Calculated results with some random noise added

[approximate HSE06] 2H-AlN, C_N substitution paired with C substituting for N: energy gain upon C_N(0) + C_N(0) → C_N–C_N(0) = 0.72 eV
[approximate HSE06] 4H-SiC, C in place of one Si atom paired with Ga on the Si site: reaction energy gain for C_Si(0) + Ga_Si(0) → C_Si–Ga_Si(0) = 0.56 eV
[approximate HSE06] cubic GaAs, nearest-neighbour pair of Ga occupying one As site and Cu occupying one Ga site (remark: Cu_Ga–Ga_As can rearrange into a lower defect): binding energy (positive if they attract) (Fermi level at the conduction band's bottom) = -0.59 eV
[approximate HSE06] monoclinic HfO2, Y at a site normally held by Hf adjacent to a single Zr atom replacing Hf: binding energy of the 0 complex = 0.09 eV
[approximate HSE06] rock-salt MgO, Al atom occupying a Mg site paired with Ga substituting for Mg: binding energy for all-neutral constituents = 1.25 eV
[approximate HSE06] wurtzite GaN (P63mc), Mn on Ga's site next to interstitial H: stabilization energy of the pair in Mn_Ga(+1) + H_i(+1) → Mn_Ga–H_i(+2) = 0.34 eV
[approximate HSE06] β-Si3N4, O atom at an interstitial site beside a Ge_Si substitution (remark: the host may rearrange around Ge_Si–O_i(-2); the host may rearrange around O_i(-2)): pair binding energy for a Fermi level at the conduction band's bottom = -1.68 eV
[approximate HSE06] orthorhombic Si2N2O, boron at a silicon site paired with a hydrogen atom at an interstitial site (remark: B_Si–H_i(-2) is lower with its parts further apart): binding energy (attraction positive) for B_Si(-1) + H_i(-1) → B_Si–H_i(-2) = -0.81 eV
[approximate HSE06] bixbyite In2O3, complex of a tin atom occupying an indium site and a hydrogen atom at an interstitial site: binding energy in the neutral charge state = 0.16 eV
[approximate HSE06] monoclinic Ga2O3, one Mg atom in place of a host Ga atom directly beside S on the O sublattice (remark: S_O(+4) may not be converged; the host may rearrange around S_O(+4)): energy gain upon Mg_Ga(-1) + S_O(+4) → Mg_Ga–S_O(+3) = 2.32 eV
[approximate HSE06] silicon, nearest-neighbor pair of Sn on the Si site and an In atom occupying a Si site: E_B (neutral) = 0.02 eV
[approximate HSE06] zinc-blende BAs, substitutional Be on the B site next to the C_As substitutional defect: binding energy (positive if they attract) (Be_B(-1) + C_As(-1) → Be_B–C_As(-2)) = -0.28 eV
[approximate HSE06] zinc-blende CdTe (F-43m), chlorine substituting for tellurium next to phosphorus replacing a tellurium atom: binding energy of the neutral pair = 1.87 eV
[approximate HSE06] bulk hexagonal BN, H_i defect and an extra H atom between lattice sites side by side: binding energy for H_i(-1) + H_i(-1) → H_i–H_i(-2) = -0.75 eV
[approximate HSE06] zinc-blende AlAs, Al vacancy and one Te atom in place of a host As atom side by side (remark: v_Al can rearrange into a lower defect): complex binding energy for total charge -1 = 1.42 eV
[approximate HSE06] crystalline InGaZnO4, with Ga and Zn ordered in rows, Al on the Zn sublattice paired with a vacancy left by a missing O atom at nearest-neighbour distance: binding energy (positive if they attract) (Al_Zn(+1) + v_O(+2) → Al_Zn–v_O(+3)) = -1.19 eV
[approximate HSE06] Hf0.5Zr0.5O2 in hafnia's polar orthorhombic form, with Hf and Zr in alternate (001) planes, Al on the Hf site next to a H interstitial: complex binding energy for total charge -2 = -0.03 eV
[approximate HSE06] hexagonal La2O3 (P-3m1), complex of hafnium replacing a lanthanum atom and a silicon atom occupying a lanthanum site (remark: the host may rearrange around Hf_La–Si_La(0)): binding energy of the pair in charge state 0 = 0.73 eV
[approximate HSE06] corundum (Al2O3), complex of substitutional calcium on the aluminum sublattice and germanium in place of one aluminum atom: energy lowering upon pairing, Ca_Al(+1) + Ge_Al(+1) → Ca_Al–Ge_Al(+2) = 0.27 eV
[approximate HSE06] wurtzite ZnO (P63mc), single Cu atom replacing Zn immediately neighbouring substitutional Na on the Zn site (remark: a level of Na_Zn may be missing): complex binding energy with E_F at mid-gap = 0.23 eV
[approximate HSE06] SiGe, ordered as zinc blende (the real alloy is random), Sb_Si-V_Si complex (remark: Sb_Si–v_Si(-2) can rearrange into a lower defect; Sb_Si–v_Si can rearrange into a lower defect): binding energy (positive if they attract) (Sb_Si(+1) + v_Si(-3) → Sb_Si–v_Si(-2)) = 1.39 eV